Estimated by a model fitted to DFT

HfO2 in Pca21, In on Hf's site next to interstitial vanadium (V, which isn't a vacancy) by ML-HSE06 (remark: shallow levels aren't counted) → (0/1−) thermodynamic transition level above the valence band edge 4.41 eV